Values estimated by a neural network for possibly hypothetical materials (not simulated directly):

compound, space group, case, method, surface energy [J/m2]
Ir5Co9In3Tb3, Pm-3m, (111) slab, ML-r2SCAN, 1.70
RbAuBr4, P21/c, (010) slab, ML-r2SCAN+rVV10, 0.19
Bi2Ga6TiTa4, I4/mmm, (101) slab, ML-r2SCAN, 1.14
Al2YN3, Cmc21, (010) slab, ML-r2SCAN, 1.75
Ga2Al2SbAs2N, R-3m, (0001) slab, ML-r2SCAN+rVV10, 0.75
Ga3CuY3Ge2, P-62m, (21-30) slab, ML-PBEsol, 1.17
Cd2SrAs2, P-3m1, (10-12) slab, ML-r2SCAN+rVV10, 0.75
Zn4Ti3Al, Im-3m, (100) slab, ML-PBEsol, 1.95